Surrogate-model predictions for materials that may not exist (not simulated directly).

amorphous Pr0.5Mg0.5O1.71N0.19 gate dielectric on 4H-SiC
functional: ML-r2SCAN with hybrid band edges
remark: a learned potential made the glass; this method failed a lab check; 4f levels left out
electron barrier: 0.07 eV

Zr26.67Te6Si0.67O66.67 glass
functional: ML-r2SCAN+rVV10
remark: a learned potential made the glass
density: 5.40 g/cm³

tetragonal ZnLaAsO (space group P4/nmm), substitutional F impurity at the O site
functional: ML-HSE06
remark: further charges may be stable
transition level above valence band (+1/0): 1.31 eV

Mn2SBr2 (space group Cmcm), (112) surface, from the bulk band edges
functional: ML-r2SCAN+rVV10
ionization potential: 6.05 eV

bilayer Ta3SeI7
functional: ML-r2SCAN+rVV10
remark: this method failed a lab check
work of separation: 0.264 J/m²

amorphous Sc2Hf2O7 gate dielectric on ML WSe2
functional: ML-r2SCAN with hybrid band edges
remark: a learned potential made the glass; this method failed a lab check
electron barrier: 1.79 eV

rock-salt AmSe, (100) surface plane
functional: ML-r2SCAN+rVV10
work function: 2.69 eV

monoclinic Y2Ba2S5 (space group P2/m)
functional: ML-PBEsol+U, on the structure from r2SCAN
electronic permittivity: 5.42

Si17.6Hf13.5Al2.7O66.2 glass
functional: ML-r2SCAN
remark: a learned potential made the glass
static dielectric constant: 8.2

rhombohedral ZnGeO3 (space group R-3), H at an interstitial site
functional: ML-HSE06
remark: further charges may be stable
transition level above valence band (+1/0): 4.39 eV

monoclinic Al3MnZn2 (space group C2), (11-1) surface plane
functional: ML-r2SCAN
surface energy: 1.15 J/m²

Ba3Ag2Ga (space group P4/mmm)
functional: ML-r2SCAN
bulk modulus: 25.7 GPa

cubic Ge7Mo8OF45 (space group Im-3m)
functional: ML-r2SCAN+U
mean electron effective mass: 7.2 electron masses

junction between InAs and InxAl1−xP (x = 0.625), strained to InAs (001)
functional: ML-HSE06 with spin–orbit coupling
remark: this method failed a lab check
electron barrier from the first layer into the second: 0.88 eV

Ag host with Y solute at T = 850 K
functional: ML-r2SCAN
free energy of segregation to grain boundaries: -0.37 eV

Mg4FeRh5 (space group P4/mmm)
functional: ML-r2SCAN
plasma frequency: 5.33 eV

La2O3(110) [Ia-3] deposited on TiO2(110) [P42/mnm]
functional: ML-r2SCAN+rVV10
remark: this method failed a lab check
work of separation: 1.38 J/m²

monoclinic VZnAs2O7 (space group P21/c)
functional: ML-r2SCAN+U
bulk modulus: 65 GPa

tetragonal Pd4Mg3Si (space group I4/mmm)
functional: ML-r2SCAN
bulk modulus: 122 GPa

hexagonal Ta2ScC2As (space group P63/mmc)
functional: ML-r2SCAN
shear modulus: 146 GPa

orthorhombic Zr7Pb3C4H4 (space group Cmm2), (010) surface plane
functional: ML-r2SCAN
surface energy: 0.20 J/m²

tetragonal Ta8TeS3 (space group P42/mnm)
functional: ML-r2SCAN
shear modulus: 44.2 GPa

C(0001) [P63/mmc] on an Y3TaO7(010) [C2221] substrate
functional: ML-r2SCAN+rVV10 with HSE06 band edges
remark: this method failed a lab check
electron barrier: 2.61 eV

tetragonal Zr5U2YGeN7 (space group I4mm)
functional: ML-r2SCAN
bulk modulus: 187 GPa

orthorhombic TiRb2Se3 (space group Cmcm), (001) surface plane
functional: ML-RPBE
adsorption energy of N by RPBE: 1.94 eV

monoclinic NaGe2Br5 (space group C2)
functional: ML-r2SCAN+rVV10
hole mass: 0.64 m_e

film of Cu(111) on N-ended Ti3AlN(111) (antiperovskite type)
functional: ML-r2SCAN+rVV10
remark: this method failed a lab check
work of separation: 3.08 J/m²

triclinic Mn3Ti12HfSi21C (space group P-1), (223) surface plane
functional: ML-r2SCAN+rVV10
work function: 4.42 eV

Ga13.1Sn11.5W8.2O67.2 glass
functional: ML-r2SCAN+rVV10
remark: a learned potential made the glass
formation energy: -1.96 eV/atom

monoclinic GaK3F6 (space group P21/c)
functional: ML-r2SCAN+U
formation energy: -3.10 eV per atom

trigonal HgGeTe (space group P3m1)
functional: ML-r2SCAN+rVV10
shear modulus: 13.8 GPa

MgAg(100) [Pm-3m] deposited on GeTe(100) [Fm-3m], lattice match 2
functional: ML-r2SCAN+rVV10
remark: this method failed a lab check
work of separation: 1.19 J/m²